| formula | space group | system | method | remark | result |
|---|---|---|---|---|---|
| (110) ordered Ba0.5Ca0.5ZrO3 surface | Imm2 | from the bulk band edges | ML-HSE | - | ionization energy 5.95 eV |
| amorphous Se0.41S0.32Fe0.27 | - | - | ML-r2SCAN+rVV10 | a learned potential made the glass | modulus of elasticity 24.5 GPa |